Surrogate-model predictions

{"compound": "4H-SiC", "space_group": "P63mc", "system": "substitutional Br on the C sublattice next to O substituting for C", "method": "ML-HSE06", "remark": "shallow levels aren't counted", "+3/+2 level relative to the VBM [eV]": 1.68}